# Surrogate-model predictions

Q: What does ML-r²SCAN with HSE06 band edges give for an iridium-on-tin antisite defect (Ir_{Sn}) in Sn3Sb2Te5Ir5 (P2_1) (at the chemical potential limit most favorable to the defect) (remark: further charges may be stable)?
A: The formation energy with Fermi level in mid gap is 2.8 eV.

Q: What does ML-r²SCAN+rVV10 with HSE06 band edges give for a TiIr3(100)/GdTaO4(001) stack, fit 3 (remark: this method failed a lab check; 4f levels left out)?
A: The electron barrier is 1.7 eV.

Task: estimate the ML model of a dielectric-dependent hybrid+SOC result for NaSbO3/LaLuO3 on SrTiO3(001) (remark: this method failed a lab check).
Answer: hole barrier from the first layer into the second -1.3 eV

Q: What does ML-r²SCAN, quasi-harmonic to first order give for Y2PtSi (Amm2)?
A: The mean linear thermal expansion at 300 K by r2SCAN is 10 10⁻⁶/K.

Q: What does ML-r²SCAN give for Ca2Ag3Zn (P3m1)?
A: The plasma frequency is 5.0 eV.

Q: What does ML-r²SCAN+rVV10 give for amorphous 85ZnO-15HfO2 (mol%) (remark: a learned potential made the glass)?
A: The Young's modulus is 96 GPa.

Task: estimate the ML model of the study of a defect (r²SCAN+rVV10, against HSE06's band edges) result for beryllium at an interstitial site (Be_{i}) in BiCuTlGaSe4 (I-4) (remark: further charges may be stable).
Answer: defect's formation energy in mid-gap, under the growth that favours it 1.8 eV

Q: What does ML-r²SCAN give for SnCo3Ti3As4 (P-6m2)?
A: The shear modulus is 73 GPa.

Q: What does ML-r²SCAN+D3 give for amorphous As17Si15Ge17S51 (remark: a learned potential made the glass)?
A: The estimated gap without tail states is 2.0 eV.

Task: estimate the ML-r²SCAN result for LiY2Ti2Ir4Au4 (P4mm).
Answer: phonon-limited resistivity at 300 K 17 μΩ cm

Q: What does ML-r²SCAN give for dilute-limit Ge incorporation in Mg (P6_3/mmc)?
A: The heat of solution from its element is -0.2 eV.

Task: estimate the ML-r²SCAN+rVV10 result for amorphous 57.7SiO2-20.1Y2O3-14.1La2O3-8.1ZrO2 (mol%) (remark: a learned potential made the glass).
Answer: formation energy -3.5 eV/atom